intermetallic Ba4AuBi2 (space group R-3m); ML-DFT (r2SCAN); shear modulus G: 11.5 GPa
tungsten germanide (W3Ge2) (space group I4/mmm), (114)-oriented surface; ML-r2SCAN+rVV10; E_vac − EF: 4.57 eV
chalcopyrite BeGeAs2, Be_Ge, defect formation energy minimized over growth conditions; ML-r2SCAN with HSE06 band edges (remark: further charges may be stable); formation energy with the Fermi level at midgap: 0.18 eV
amorphous Ga–Al–Sc–O (28.8 at.% Ga, 6.8 at.% Al, 4.4 at.% Sc and 60 at.% O); ML-DFT (r2SCAN) (remark: a learned potential made the glass); predicted Eg (with band tails): 3.39 eV